According to ML-r²SCAN+U, MnNa6I2Br6 (Fm-3m, #225) has an estimated band gap of 4.13 eV.
According to ML-r²SCAN, Ru2ZrO5 (P2/m, #10) has an estimated band gap of 0.00 eV.
According to ML-r²SCAN, YSi2Cu (P4/mmm) has an estimated band gap of 0.00 eV.
At the ML-r²SCAN level, HfTi2W3 (P4/mmm) shows an estimated band gap of 0.00 eV.
According to ML-r²SCAN, Ta3AlHf8Ti4N16 (I4/mmm) has an estimated band gap of 0.00 eV.
At the ML-r²SCAN level, Li3YIn4 (R-3m) shows an estimated band gap of 0.00 eV.
According to ML-r²SCAN+rVV10, IrMnCl6 (C2, #5) has an estimated band gap of 0.00 eV.
According to ML-r²SCAN, In2PtK2O6 (C2/m, #12) has an estimated band gap of 2.58 eV.